Machine-learning estimates, not calculations

| Compound | Symmetry | Case | Theory | Result |
|---|---|---|---|---|
| α-quartz SiO2 | - | vacant Si site beside a Sn_Si substitution | ML-estimated HSE06 | neutral-state association energy 1.53 eV |
| monoclinic HfO2 | P21/c | 1NN complex of the V_O defect with Mn at a site normally held by Hf | surrogate HSE06 | binding energy (positive if they attract) (Mn_Hf(-2) + v_O(+1) → Mn_Hf–v_O(-1)) 1.35 eV |
| zinc-blende GaAs | F-43m | Y at a site normally held by Ga paired with Hf occupying one Ga site at nearest-neighbour distance | ML-HSE06 | binding energy with pair and constituents neutral 0.02 eV |
| 4H-SiC | - | Lu replacing a C atom beside an Al_Si substitution | estimated HSE06 | association energy for Al_Si(-1) + Lu_C(0) → Al_Si–Lu_C(-1) 0.35 eV |
| bixbyite In2O3 | - | substitutional W on the In site in the first coordination shell of a single Hf atom replacing In | ML-estimated HSE06 | neutral complex dissociation energy -0.53 eV |
| α-Al2O3 | R-3c | empty O lattice site and Sc occupying one Al site side by side | ML-estimated HSE06 | binding energy associated with Sc_Al(0) + v_O(+1) → Sc_Al–v_O(+1) 0.53 eV |
| wurtzite GaN | P63mc | O_N-Ti_Ga pair | ML-HSE06 | binding energy of the complex formed via O_N(+1) + Ti_Ga(0) → O_N–Ti_Ga(+1) 0.24 eV |
| β-Si3N4 | - | B on Si's site next to Sn on Si's site | ML-predicted HSE06 | binding energy associated with B_Si(0) + Sn_Si(0) → B_Si–Sn_Si(0) 0.32 eV |
| HfZrO4 | Pc | single As atom replacing O as a nearest neighbour of Li at an interstitial site, an ordered alloy | surrogate HSE06 | binding energy (attraction positive) for As_O(+7) + Li_i(+1) → As_O–Li_i(+8) -0.55 eV |
| wurtzite AlN | P63mc | Mn_Al-Nb_Al pair | ML-predicted HSE06 | binding energy (Fermi level at the valence band's top) -1.59 eV |
| β-Ga2O3 | - | 1NN complex of the W_Ga substitutional defect with substitutional Be on the Ga site | surrogate HSE06 | pair binding energy (Be_Ga(-1) + W_Ga(+1) → Be_Ga–W_Ga(0)) 0.51 eV |